At the ML-r²SCAN level, Ba2Zn7Ga (space group Pmmm) shows a shear modulus of 17.9 GPa.
At the ML-r²SCAN level, Rh2Bi2SnO7 (space group Pmn2_1, no. 31) shows an electron effective mass m* of 0.77 m₀.
At the ML-r²SCAN+rVV10 level, Ca5Sr5Te2S8(10-1) surface (space group P2_1, no. 4) shows a valence band maximum below the vacuum level of 4.57 eV.
At the ML-r²SCAN level, Ba8AlRh7F40 (space group P-1) shows an effective mass of a hole (m*_h) of 34 m₀.
According to ML-r²SCAN, Co5B2As(112) surface (space group I4/mcm, no. 140) has an E_ads of H2O (r2SCAN) of -0.65 eV.
According to ML-r²SCAN, amorphous Si35Te59Se6 (at.%) (remark: a learned potential made the glass) has an ε(0) of 10.0.
At the ML-r²SCAN level, Al2Fe15Th2(01-12) surface (space group R-3m, no. 166) shows a γ_surf of 2.01 J m⁻².
According to ML-HSE, KTl2Cl3 (space group Immm) has an ε_∞ of 3.43.
At the ML-HSE level, PtPu2O4 (space group P4_2/mbc, no. 135) shows a predicted band gap of 0.32 eV.
At the ML-r²SCAN+rVV10 level, bilayer Pd5P2Te4 (remark: this method failed a lab check) shows an interlayer separation energy of 0.490 J m⁻².
At the ML-r²SCAN+rVV10 level, La2S3(001) surface (space group Immm, no. 71) shows a valence band maximum below the vacuum level of 6.04 eV.
According to ML-r²SCAN+rVV10, Mo(110)/ML GaS has an unrelaxed separation energy per unit area of 1.44 J m⁻².
According to ML-r²SCAN+rVV10, the Cd_Mg–Mg_Cd double antisite in ordered Mg0.5Cd0.5Se (space group P2/c, no. 13) (charge: 0) has a close anti-site pair energy of -0.06 eV.
According to ML-r²SCAN+rVV10, the Mo(110)/C40-type TaSi2(11−21) interface (remark: this method failed a lab check) has a work of separation (WoS) of 4.59 J m⁻².
At the ML-r²SCAN+rVV10 with HSE06 band edges level, the Cu(001)/wolframite-type ZnWO4(010) interface shows a Φ_Bn of 0.53 eV.
According to ML-r²SCAN+rVV10 with HSE06 band edges, arsenic replacing sulfur in ZrS3 (space group Cmcm, no. 63) (remark: further charges may be stable) has a (+1/0) defect level above the top of the valence band of 0.81 eV.